Estimated by a model fitted to DFT

Task: estimate the ML-predicted HSE06 hybrid DFT result for a complex of S substituting for O and Ba substituting for La in rhombohedral lanthanum aluminate.
Answer: pair binding energy for Ba_{La}⁻ + S_{O}⁰ ⇌ (Ba_{La}-S_{O})⁻ (isolated defects minus complex) 0.09 eV

Q: What does ML-predicted HSE06 hybrid DFT give for a complex of an interstitial C atom and Hf substituting for Al in theta-alumina (remark: shallow levels aren't counted)?
A: The triple donor level (2+/3+) above E_v is 0.97 eV.